- crystalline ZrWIr₂/a-HfO₂, interfacial oxygen 7 nm⁻²: ML-DFT (r2SCAN) (remark: a learned potential made the glass; this method failed a lab check) effective work function 4.52 eV
- largely disordered Be₃Lu/a-ZrO₂: ML-DFT (r2SCAN) (remark: a learned potential made the glass; this method failed a lab check) effective work function 3.57 eV
- Zn3Sb on amorphous HfO2: ML-DFT (r2SCAN) (remark: a learned potential made the glass; this method failed a lab check) effective work function 3.92 eV
- CaRu/a-Al₂O₃, interfacial oxygen 4.5 nm⁻²: ML-DFT (r2SCAN) (remark: a learned potential made the glass; this method failed a lab check) effective work function 3.30 eV